Estimated by a model fitted to DFT

Calculations on P-62m Pt2Ge(10-11) on Ibam Ba2ZnAs2(010) with ML-estimated r2SCAN+rVV10 (remark: this method failed a lab check: work of separation) yield a work of separation W_sep of 1.75 J/m^2.
With ML-estimated r2SCAN+rVV10, we obtain for Y(0001) on YB2(10−11) (aluminium diboride structure) (remark: this method has passed no lab check, and failed one on pairs that react) a work of separation W_sep of 2.57 J/m^2.
With ML-estimated r2SCAN+rVV10, we obtain for Mo3B2 (100) [P4/mbm]/Cu3AsS4 (110) [Pmn21] (remark: this method failed a lab check: work of separation) a work of separation W_sep of 2.99 J/m^2.
Calculations on Li (100) [Im-3m]/Ti (10-10) [P63/mmc] with ML-estimated r2SCAN+rVV10 yield a work of separation W_sep of 1.88 J/m^2.
With ML-estimated r2SCAN+rVV10, we obtain for SnO2 (100) [P42/mnm]/CaPtO3 (010) [Cmcm] a work of separation W_sep of 1.65 J/m^2.
Calculations on Fm-3m Co2FeGa(100) on Fm-3m ScSb(100) with ML-estimated r2SCAN+rVV10 yield a work of separation W_sep of 3.16 J/m^2.
Calculations on Co2FeAl (110) [Fm-3m]/Mo5Si3 (110) [I4/mcm] with ML-estimated r2SCAN+rVV10 yield a work of separation W_sep of 4.14 J/m^2.
Calculations on Fd-3m LaNi2(111) on Fd-3m YIr2(111) with ML-estimated r2SCAN+rVV10 yield a work of separation W_sep of 4.33 J/m^2.
With ML-estimated r2SCAN+rVV10, we obtain for WN (10-10) [P-6m2]/AlTaO4 (010) [Pbcn] (remark: this method failed a lab check: work of separation) a work of separation W_sep of 0.99 J/m^2.
Calculations on WTe2 (001) [Pmn21]/Ba4Ta2O9 (0001) [P63/m] with ML-estimated r2SCAN+rVV10 (remark: this method failed a lab check: work of separation) yield a work of separation W_sep of 0.35 J/m^2.
With ML-estimated r2SCAN+rVV10, we obtain for Sn (110) [I41/amd]/HoTe (100) [Fm-3m] a work of separation W_sep of 1.22 J/m^2.
Calculations on TaAs (101) [I41md]/PbTi3O7 (001) [P21/m] with ML-estimated r2SCAN+rVV10 (remark: this method failed a lab check: work of separation) yield a work of separation W_sep of 1.18 J/m^2.
With ML-estimated r2SCAN+rVV10, we obtain for V3B2 (100) [P4/mbm]/FeRh (110) [Pm-3m] a work of separation W_sep of 4.8 J/m^2.
With ML-estimated r2SCAN+rVV10, we obtain for Pb(001) on YVO4(110) (zircon structure) (remark: this method failed a lab check: a work of adhesion's change between two substrates) a work of separation W_sep of 0.4 J/m^2.
With ML-estimated r2SCAN+rVV10, we obtain for Rh (100) [Fm-3m]/Ti2N (111) [P42/mnm] a work of separation W_sep of 5.47 J/m^2.
Calculations on Co (10-10) [P63/mmc]/SiGe (110) [F-43m] with ML-estimated r2SCAN+rVV10 (remark: this method failed a lab check: work of separation) yield a work of separation W_sep of 3.02 J/m^2.
With ML-estimated r2SCAN+rVV10, we obtain for SrF2 (110) [Fm-3m]/AlGaAs2 (112) [P-4m2] [zincblende (110)] a work of separation W_sep of 0.91 J/m^2.
Calculations on Si2N2O (110) [Cmc21]/K3AuO (110) [Pm-3m] with ML-estimated r2SCAN+rVV10 yield a work of separation W_sep of 1.29 J/m^2.
Calculations on ZrTe (11-20) [P-6m2]/Ga (100) [Cmce] with ML-estimated r2SCAN+rVV10 yield a work of separation W_sep of 1.34 J/m^2.
With ML-estimated r2SCAN+rVV10, we obtain for Zn (0001) bonded to BeAl2O4 (101) (remark: this method failed a lab check: a work of adhesion's change between two substrates) a work of separation W_sep of 0.68 J/m^2.
With ML-estimated r2SCAN+rVV10, we obtain for Al (111) [Fm-3m]/VTc (111) [Pm-3m] a work of separation W_sep of 4.71 J/m^2.
With ML-estimated r2SCAN+rVV10, we obtain for ScGe2 (021) [Cmcm]/ZrMo2 (110) [Fd-3m] a work of separation W_sep of 3.75 J/m^2.
Calculations on Nb3Sn (110) [Pm-3n]/TiSi2 (021) [Cmcm] with ML-estimated r2SCAN+rVV10 yield a work of separation W_sep of 4.36 J/m^2.
With ML-estimated r2SCAN+rVV10, we obtain for P63/mcm Hf5Si3(10-10) on Cmcm ScGe2(021) a work of separation W_sep of 3.31 J/m^2.
Calculations on NdZn (111) [Pm-3m]/Pt (111) [Fm-3m] with ML-estimated r2SCAN+rVV10 yield a work of separation W_sep of 4.17 J/m^2.
Calculations on MoTe2 (001) [P21/m]/NbTe4 (100) [P4/mcc] with ML-estimated r2SCAN+rVV10 yield a work of separation W_sep of 0.34 J/m^2.
Calculations on YB2 (10-10) [P6/mmm]/MgMoO4 (110) [C2/m] with ML-estimated r2SCAN+rVV10 (remark: this method failed a lab check: work of separation) yield a work of separation W_sep of 2.14 J/m^2.
With ML-estimated r2SCAN+rVV10, we obtain for TaAs (001) [I41md]/CaIn2P2 (0001) [P63/mmc] (remark: this method failed a lab check: work of separation) a work of separation W_sep of 2.68 J/m^2.
With ML-estimated r2SCAN+rVV10, we obtain for Pt (111) [Fm-3m]/NiSi (011) [Pnma] a work of separation W_sep of 4.05 J/m^2.
With ML-estimated r2SCAN+rVV10, we obtain for LiZn (110) [Fd-3m]/Ta2Se (001) [P4/nmm] a work of separation W_sep of 0.77 J/m^2.
With ML-estimated r2SCAN+rVV10, we obtain for TiSi2 (010) [Fddd]/Dy (0001) [P63/mmc] a work of separation W_sep of 2.92 J/m^2.
Calculations on HfH2 (101) [I4/mmm]/Ca2AsI (0001) [R-3m] with ML-estimated r2SCAN+rVV10 (remark: this method failed a lab check: work of separation) yield a work of separation W_sep of 0.25 J/m^2.